Machine-learning estimates, not calculations

Compound	Symmetry	System	Method	Remark	Result
α-quartz O2Si	P3221, trigonal	Si-on-O antisite complexed with Na replacing Si	ML-HSE06	shallow levels aren't counted	(−/+) level relative to the valence band maximum 3.77 eV
rutile SnO2	P42/mnm	Cd on Sn's site next to interstitial N	ML-HSE06	shallow levels aren't counted	(+/2+) level relative to the valence band maximum 0.01 eV